Learned estimates of DFT results for possibly hypothetical materials.

Q: What does ML-DFT (r2SCAN) give for a (100) slab of ZrNb2V6Zn9 (Imma)?
A: The work function is 4.31 eV.

Q: What does ML-r2SCAN+rVV10 give for Ti2SiS5 (P-1)?
A: The predicted band gap is 0.09 eV.

Q: What does ML-r2SCAN with hybrid band edges give for the a-B0.6Zr0.4O1.24N0.31/4H-SiC insulator-semiconductor interface (remark: a learned potential made the glass; this method failed a lab check)?
A: The electron barrier is 0.99 eV.

Task: estimate the ML-r2SCAN+U and HSE06 result for MgMnO(PO4) (Cc).
Answer: electronic permittivity 3.34

Task: estimate the ML-DFT (r2SCAN) result for AlCF6 (R-3) (300 K).
Answer: isotopically pure lattice thermal conductivity 8.7 W/(m K)

Q: What does ML-r2SCAN+rVV10 give for Fm-3m NiSi2(110) on R3m MoS2(0001) (remark: this method failed a lab check)?
A: The work of separation is 0.36 J/m².

Q: What does ML-r2SCAN+rVV10 give for BaLi8La7Mg35Pt18 (Immm)?
A: The shear modulus is 27.9 GPa.

Q: What does an ML model of a dielectric-dependent hybrid + spin-orbit coupling give for the interface of AgNbO3 with SrZr0.5Sn0.5O3, coherently strained to (001)-oriented SrSnO3 (remark: this method failed a lab check)?
A: The electron barrier from the first layer into the second is 3.10 eV.

Task: estimate the ML-DFT (r2SCAN) result for Mg3Ti18VN5O8 (R-3m).
Answer: resistivity at 300 K 91 μΩ cm

Task: estimate the ML-DFT (r2SCAN) result for TiZnGa3Cu5S10 (P31c).
Answer: mean linear thermal expansion at 300 K 8.8 ppm/K

Task: estimate the ML-r2SCAN+rVV10 result for glassy Nb0.9Hf0.1O2.45 (remark: a learned potential made the glass).
Answer: formation energy -2.93 eV/atom

Task: estimate the ML-hybrid DFT (HSE06) result for Sr8N5 (F-43m).
Answer: predicted band gap 0.00 eV